Surrogate-model predictions

According to ML-estimated r²SCAN+rVV10, a LaRu2(100) [Fd-3m]/Pd4Se(100) [P-421c] stack has a work of separation W_sep of 3.9 J m-2.

According to ML-estimated r²SCAN+rVV10, an indium(101) [I4/mmm]/indium bismuthide (102) [P4/nmm] stack has a work of separation W_sep of 0.7 J m-2.

According to ML-estimated r²SCAN+rVV10, P6/mmm HfB2(0001) on P6/mmm YGa2(10-11) has a work of separation W_sep of 3.5 J m-2.

According to ML-estimated r²SCAN+rVV10, the MoSi-terminated A15-structured trimolybdenum silicide (001)/gold(111) interface (remark: this method has passed no lab check, and failed one on pairs that react) has a work of separation W_sep of 2.9 J m-2.

According to ML-estimated r²SCAN+rVV10, a titanium dioxide (112) [I41/amd]/ceria(110) [Fm-3m] stack has a work of separation W_sep of 0.7 J m-2.

According to ML-estimated r²SCAN+rVV10, a tungsten(100) [Im-3m]/cesium bromide (110) [Pm-3m] stack (remark: this method failed a lab check: work of separation) has a work of separation W_sep of 0.6 J m-2.

At the ML-estimated r²SCAN+rVV10 level, a silver selenate (001) [Fddd]/lutetium orthovanadate (110) [I41/amd] stack shows a work of separation W_sep of 0.9 J m-2.

At the ML-estimated r²SCAN+rVV10 level, the V-terminated cubic perovskite-structured SrVO3(001)/cerium(111) interface (remark: this method has passed no lab check, and failed one on pairs that react) shows a work of separation W_sep of 3 J m-2.